Surrogate-model predictions

| Formula | Space group | System | Method | Result |
|---|---|---|---|---|
| β-Ga2O3 | - | nearest-neighbor pair of a K interstitial and a vacancy on the Ga site | ML-estimated HSE06 | binding energy of the neutral pair 4.65 eV |
| ferroelectric orthorhombic HfO2 | - | complex of Si substituting for O and Lu substituting for Hf at nearest-neighbour separation | surrogate HSE06 | energy released by the reaction Lu_Hf(-1) + Si_O(+6) → Lu_Hf–Si_O(+5) 1.36 eV |
| diamond cubic Si | Fd-3m | Ni at an interstitial site and an interstitial Fe atom on neighbouring sites | estimated HSE06 | binding energy associated with Fe_i(+1) + Ni_i(0) → Fe_i–Ni_i(+1) 0.18 eV |
| α-quartz SiO2 | - | complex of arsenic in place of one silicon atom and boron at a silicon site | estimated HSE06 | binding energy associated with As_Si(+1) + B_Si(0) → As_Si–B_Si(+1) 0.28 eV |
| HfZrO4 | Pc | Sr in place of one Hf atom beside Fe on the Zr site, an ordered alloy | ML-HSE06 | fixed-charge binding energy for Fe_Zr(-1) + Sr_Hf(-2) → Fe_Zr–Sr_Hf(-3) -0.06 eV |
| 4H-SiC | - | nearest-neighbour configuration of Li at an interstitial site and one Ge atom in place of a host Si atom | estimated HSE06 | binding energy with pair and constituents neutral 0.12 eV |
| wurtzite AlN | - | substitutional Fe on the Al sublattice beside C in place of one N atom | surrogate HSE06 | reaction energy gain for C_N(+4) + Fe_Al(0) → C_N–Fe_Al(+4) 1.75 eV |
| m-ZrO2 | - | complex of Al at a Zr site and W on the Zr site | estimated HSE06 | defect-pair binding energy for Al_Zr(-1) + W_Zr(-1) → Al_Zr–W_Zr(-2) -0.07 eV |
| wurtzite GaN | - | Li_i-Mn_i pair | ML-HSE06 | binding energy, neutral complex from neutral partners 0.29 eV |
| zinc-blende GaAs | - | silicon at an arsenic site beside a Re_Ga substitution | estimated HSE06 | binding energy (positive if they attract) (Fermi level at the conduction band's bottom) 0.08 eV |
| α-Al2O3 | - | S_O substitutional defect as a nearest neighbour of the Fe_i defect | ML-predicted HSE06 | pair binding energy (S_O(0) + Fe_i(0) → S_O–Fe_i(0)) 0.35 eV |
| anatase TiO2 | - | W_Ti substitutional defect directly beside N at an interstitial site | estimated HSE06 | complex binding energy for total charge +4 -0.3 eV |
| beta-Si3N4 | P63/m | Ge_Si-Ta_Si complex | ML-predicted HSE06 | pair binding energy at total charge -1 0.8 eV |
| cubic BN | - | 1NN complex of an interstitial Cr atom with an interstitial C atom | ML-predicted HSE06 | neutral binding energy 4.06 eV |
| litharge-type SnO | - | 1NN complex of the C_O substitutional defect with H at an interstitial site | estimated HSE06 | charge-neutral pair binding energy 0.61 eV |